| crystal | symmetry | system | method | remark | result |
|---|---|---|---|---|---|
| a-Zr<sub>13</sub>As<sub>6</sub>Se<sub>81</sub> (at.%) | - | - | ML-r²SCAN+rVV10 | a learned potential made the glass | density 4.47 g/cm³ |
| MgSi (magnesium silicide) | Fd-3m, cubic | (110) slab | ML-r2SCAN meta-GGA | - | work function 3.84 eV |
| ZrZn<sub>7</sub>As<sub>16</sub> (zirconium zinc arsenide) | P6<sub>3</sub>/mmc, hexagonal | - | ML-r²SCAN+rVV10 | - | predicted band gap 0.00 eV |
| Cs3I2Cl6F3 | P-3m1 | (10-10) surface | ML-r2SCAN meta-GGA | - | ionization energy 6.02 eV |
| KTiNb<sub>6</sub>O<sub>10</sub> (potassium titanium niobium oxide) | Cmcm, orthorhombic | - | ML-r2SCAN meta-GGA | - | phonon-limited resistivity at 300 K 94 μΩ cm |
| In-Fe-Ag-Pd compound InFe<sub>8</sub>Ag<sub>3</sub>Pd<sub>20</sub> | I4/mmm, tetragonal | - | ML-r2SCAN meta-GGA | - | bulk modulus 167 GPa |
| SrIn<sub>2</sub>SnO<sub>6</sub> (strontium indium tin oxide) | P-1, triclinic | - | ML-r2SCAN meta-GGA | - | static permittivity 10.3 |
| HfMg<sub>9</sub>Au<sub>14</sub>O<sub>32</sub> (hafnium magnesium gold oxide) | I4<sub>1</sub>/a, tetragonal | carbon-for-oxygen substitution | ML-r²SCAN with HSE06 band edges | further charges may be stable | transition level above valence band (+1/0) 1.36 eV |